crystal & symmetry & system & functional & valence band maximum below the vacuum level [eV] \\
\hline
(001)-oriented tetragonal Y$_{2}$CsO$_{3}$F surface & P4/nmm, No. 129 & from the bulk band edges & ML-r²SCAN & 3.24 \\
(110)-oriented tetragonal CuMg$_{2}$AlSe$_{4}$ surface & I$\bar{4}$, No. 82 & from the bulk band edges & ML-HSE & 6.20 \\